* Zn0.875Cd0.125O–Zn0.625Mg0.375O heterointerface on GaN(0001): ML-HSE06 with spin–orbit coupling (remark: this method failed a lab check) electron barrier from the first layer into the second 0.85 eV
* Ge–Al0.6875Ga0.3125As0.625P0.375 heterointerface on In0.35Ga0.65As(110): ML-HSE06 with spin–orbit coupling (remark: this method failed a lab check) electron barrier from the first layer into the second 0.45 eV
* Mg0.5Hg0.5S–AlP0.125As0.875 heterointerface on InP(110): ML-HSE06 with spin–orbit coupling (remark: this method failed a lab check) electron barrier from the first layer into the second 0.85 eV
* Ga0.625In0.375Sb–In0.6875Al0.3125As0.1875Sb0.8125 heterointerface on GaSb(110): ML-HSE06 with spin–orbit coupling (remark: this method failed a lab check) electron barrier from the first layer into the second 0.09 eV
* CdSe0.6875S0.3125–In0.375Al0.625As0.5Sb0.5 heterointerface on GaSb(001): ML-HSE06 with spin–orbit coupling (remark: this method failed a lab check) electron barrier from the first layer into the second 0.81 eV
* AlSb0.5As0.5–Cd0.625Mg0.375S0.0625Se0.9375 heterointerface on GaSb(001): ML-HSE06 with spin–orbit coupling (remark: this method failed a lab check) electron barrier from the first layer into the second -0.61 eV
* Al0.5625In0.4375As–Si0.21875Ge0.6875Sn0.09375 heterointerface on Ge(001): ML-HSE06 with spin–orbit coupling (remark: this method failed a lab check) electron barrier from the first layer into the second -0.12 eV
* Al0.4375In0.5625As–Al0.8125In0.1875Sb heterointerface on In0.125Ga0.875Sb(001): ML-HSE06 with spin–orbit coupling (remark: this method failed a lab check) electron barrier from the first layer into the second 0.96 eV